Predictions of a model fitted to DFT for materials that may not exist (not simulated directly).

amorphous As50Ga9Se33Te8 was studied in ML-DFT-HSE06 (remark: a learned potential made the glass), where its estimated gap without tail states equals 1.8 eV.

Within ML-DFT-r2SCAN, amorphous SiO2-TiO2-Sc2O3 (molar ratio 65.3:29.5:5.3) (remark: a learned potential made the glass) is found to have an estimated gap with tail states of 3.3 eV.

Within ML-DFT-HSE06, amorphous TeO2-MgO-Ta2O5 (molar ratio 80.6:17.3:2) (remark: a learned potential made the glass) is found to have an estimated gap with tail states of 3.4 eV.

Within ML-r2SCAN+D3, amorphous Ga28Si12Se60 (remark: a learned potential made the glass) is found to have an estimated gap without tail states of 2.1 eV.

amorphous Si9Sb17Se74 was studied in ML-DFT-HSE06 (remark: a learned potential made the glass), where its estimated gap without tail states equals 1.9 eV.

amorphous Mg39Si34Al18La9 oxide was studied in ML-DFT-r2SCAN (remark: a learned potential made the glass), where its estimated gap with tail states equals 4.2 eV.

Within ML-DFT-r2SCAN, amorphous Si69Mg31 oxide (remark: a learned potential made the glass) is found to have an estimated gap with tail states of 4.4 eV.

Within ML-DFT-HSE06, amorphous Si0.69Y0.31O1.25N0.4 (remark: a learned potential made the glass) is found to have an estimated gap with tail states of 4.7 eV.

Within ML-DFT-r2SCAN, amorphous Ta2O5-SiO2-Sc2O3 (molar ratio 42.3:46.2:11.5) (remark: a learned potential made the glass) is found to have an estimated gap with tail states of 3.8 eV.

amorphous As10Ga14Ge12Se18Te46 was studied in ML-DFT-HSE06 (remark: a learned potential made the glass), where its estimated gap without tail states equals 1.5 eV.

Within ML-DFT-HSE06, amorphous Si44Ta35Sc21 oxide (remark: a learned potential made the glass) is found to have an estimated gap with tail states of 5.1 eV.

amorphous Si69Ta18La13 oxynitride with 22% N was studied in ML-DFT-HSE06 (remark: a learned potential made the glass), where its estimated gap with tail states equals 3.9 eV.

amorphous Te76Si15Sb9 was studied in ML-DFT-HSE06 (remark: a learned potential made the glass), where its estimated gap without tail states equals 1.4 eV.

amorphous Se81Si14Ga5 was studied in ML-DFT-HSE06 (remark: a learned potential made the glass), where its estimated gap without tail states equals 2.3 eV.

Within ML-DFT-r2SCAN, amorphous Ti54Si46 oxynitride with 22% N (remark: a learned potential made the glass) is found to have an estimated gap with tail states of 2.1 eV.

Within ML-DFT-r2SCAN, amorphous Y2O3-SrO-SiO2 (molar ratio 34.2:33.6:32.2) (remark: a learned potential made the glass) is found to have an estimated gap with tail states of 4.1 eV.

amorphous Si0.81Sc0.12Ta0.07O1.49N0.33 was studied in ML-DFT-r2SCAN (remark: a learned potential made the glass), where its estimated gap with tail states equals 3.2 eV.

Within ML-r2SCAN+D3, amorphous As44Ge25Te21Ga10 (remark: a learned potential made the glass) is found to have an estimated gap without tail states of 1.2 eV.

Within ML-DFT-HSE06, amorphous Ga60S35Se5 (remark: a learned potential made the glass) is found to have an estimated gap without tail states of 2.2 eV.

amorphous Se66Ge17Si17 was studied in ML-DFT-HSE06 (remark: a learned potential made the glass), where its estimated gap without tail states equals 2.5 eV.

amorphous Se52S26As22 was studied in ML-r2SCAN+D3 (remark: a learned potential made the glass), where its estimated gap without tail states equals 1.8 eV.

amorphous Ge40Si18Se42 was studied in ML-r2SCAN+D3 (remark: a learned potential made the glass), where its estimated gap without tail states equals 1.4 eV.

amorphous SiO2-La2O3 (molar ratio 68.4:31.6) was studied in ML-DFT-r2SCAN (remark: a learned potential made the glass), where its estimated gap with tail states equals 4.5 eV.

Within ML-DFT-HSE06, amorphous Si54La43Ti3 oxide (remark: a learned potential made the glass) is found to have an estimated gap with tail states of 5.4 eV.